Estimated by a model fitted to DFT

surrogate r2SCAN+rVV10 run on R-3m B13C2(0001) on R-3m AgScO2(0001) (remark: this method failed a lab check: work of separation) finished: W_sep = 2.19 J m⁻²
surrogate r2SCAN+rVV10 run on interface between V (110) and C40-structured TaSi2 (11−21) (remark: this method has passed no lab check, and failed one on pairs that react) finished: W_sep = 4.7 J m⁻²
surrogate r2SCAN+rVV10 run on cubic LaRh2 (110)/monoclinic Pt3Si (10-1) interface finished: W_sep = 4.09 J m⁻²
surrogate r2SCAN+rVV10 run on P6/mmm CoSn(0001) on Fddd RuGa2(001) (remark: this method failed a lab check: work of separation) finished: W_sep = 4 J m⁻²
surrogate r2SCAN+rVV10 run on tetragonal TiAl3 (112)/antiperovskite K3AuO (100) interface (remark: this method failed a lab check: work of separation) finished: W_sep = 0.93 J m⁻²
surrogate r2SCAN+rVV10 run on I4/mmm In(110) on Pm-3m HoRh(100) finished: W_sep = 3.34 J m⁻²
surrogate r2SCAN+rVV10 run on Cu3Au-type PaIr3 (111)/cubic MgTe2 (100) interface (remark: this method failed a lab check: work of separation) finished: W_sep = 2.08 J m⁻²
surrogate r2SCAN+rVV10 run on I4/mmm Pt2Si(101) on Fd-3m YPt2(111) finished: W_sep = 3.3 J m⁻²
surrogate r2SCAN+rVV10 run on Pbam Ru5Si3(010) on Cmc21 Cs2S3(110) (remark: this method failed a lab check: work of separation) finished: W_sep = 0.88 J m⁻²
surrogate r2SCAN+rVV10 run on palmierite-type Ba3P2O8 (0001)/trigonal SrMg2Bi2 (0001) interface finished: W_sep = 0.55 J m⁻²
surrogate r2SCAN+rVV10 run on cubic C (100)/matlockite-type PbBrF (001) interface finished: W_sep = 0.46 J m⁻²
surrogate r2SCAN+rVV10 run on P4/nmm LaSF(101) on F-43m GaAs(100) finished: W_sep = 0.95 J m⁻²